Estimated by a model fitted to DFT

## baddeleyite-type HfO2, Al_Hf-Re_Hf complex
ML-estimated HSE06 results
remark: shallow levels aren't counted
0/-1 level relative to the VBM: 3.97 eV

## alpha-quartz SiO2 in P3221, F on the O sublattice with Lu substituting for Si as its nearest neighbour
ML-HSE06 results
remark: shallow levels aren't counted
0/-2 level, VBM-referenced: 6.51 eV

## β-Ga2O3, As on Ga's site next to interstitial H
ML-predicted HSE06 results
remark: shallow levels aren't counted
position of the +3/+1 level above the VBM: 2.36 eV

## diamond-cubic Ge in Fd-3m, Zn at a site normally held by Ge as a nearest neighbour of the Sn-on-Ge substitution
ML-predicted HSE06 results
remark: shallow levels aren't counted
-1/-2 ionization level above the VBM: 0.18 eV